Values estimated by a neural network for known or invented materials (not calculations):

P-3m1 CaZn2As2(0001) on Fm-3m BaO(100) | ML-r²SCAN+rVV10 with HSE06 band edges | valence offset (film less substrate): 2.20 eV
KGaSiBi₄O₁₀ (space group P31c) | ML-DFT (r2SCAN) | hole mass: 3.11 m_e
CsGdBeF6 (space group P21/m), (010) surface | an ML model of the study of adsorption in HSE06 (starting from r²SCAN's structures) | adsorption energy of H by HSE06: 1.76 eV
Ni₂CZn (1 1 1) (space group Fm-3m) | ML-DFT (r2SCAN) | work function: 4.82 eV
Al₀.₆₄H₀.₃₆ glass (density 2.102 g/cm³) | ML-r²SCAN+rVV10 (remark: a learned potential made the glass) | Young's modulus: 87 GPa
bilayer NbTcSe4 | ML-r²SCAN+rVV10 (remark: this method failed a lab check) | work of separation: 0.355 J/m²
intermetallic Sc₆MnNbNi₁₆ (space group Cm) | ML-DFT (r2SCAN) | bulk modulus: 158 GPa
SiBaOxNy glass (Si:Ba = 86:14, O:N = 48:52) | ML-DFT (r2SCAN) (remark: a learned potential made the glass) | static dielectric constant: 8.1
Ni₃Hf/a-ZrO₂ | ML-DFT (r2SCAN) (remark: a learned potential made the glass; this method failed a lab check) | effective work function: 4.05 eV
P-3m1 Ta2C(01-11) on P63/mmc MgMoN2(10-14) | ML-r²SCAN+rVV10 (remark: this method failed a lab check) | work of separation: 3.17 J/m²
In₀.₁₄Sb₀.₁Te₀.₅₁S₀.₂₅ glass | ML-r²SCAN+rVV10 (remark: a learned potential made the glass) | formation energy: -0.17 eV/atom
film of Ti₂GaC(0001) on HoNiSb(110) | ML-r²SCAN+rVV10 with HSE06 band edges (remark: this method failed a lab check; 4f levels left out) | electron barrier: 0.10 eV
1L antimonene supported on molybdenum disilicide (110) | ML-r²SCAN+rVV10 with HSE06 band edges (remark: this method failed a lab check) | electron barrier: 0.72 eV
copper silver sulfide (space group Fddd) | ML-DFT (r2SCAN) | electronic permittivity: 9.3
La₆Sn₅Te₅Se₂ (0001) (space group P31m) | ML-r²SCAN+rVV10 | work function: 4.97 eV
Al0.6875Ga0.3125As0.5Sb0.5/Hg0.0625Mg0.9375S0.6875Te0.3125 on InAs(001) | ML-HSE06 + SOC (remark: this method failed a lab check) | electron barrier from the first layer into the second: -0.15 eV
Mn₂₄Ti₄OsMo₃Se₃₂ (space group I-42m) | ML-DFT (r2SCAN) | shear modulus: 18.5 GPa
TaIr on AlGaSb2(001) | ML-r²SCAN with HSE06 band edges (remark: this method failed a lab check) | electron barrier: 0.50 eV
NbOBr2Cl (space group C2) | ML-r²SCAN+rVV10 | formation energy: -1.71 eV/atom
silver gold germanide (AgAu₆Ge₆) (space group P6/mmm) | ML-DFT (r2SCAN) | bulk modulus: 95 GPa
Na₂HgGeSe₄ (space group I-42m) | ML-hybrid DFT (HSE06) | electronic permittivity: 6.19
Sc5RhC4 (space group I4/m), (310) surface | ML-DFT (r2SCAN) | work function: 3.74 eV
Al₀.₃₆Hf₀.₃₅Y₀.₂₉O₁.₆₇₅ glass | ML-r²SCAN+rVV10 (remark: a learned potential made the glass) | density: 6.28 g/cm³
monolayer MoSSe (S side down) on HfSiS | ML-r²SCAN+rVV10 | unrelaxed work of separation: 0.30 J/m²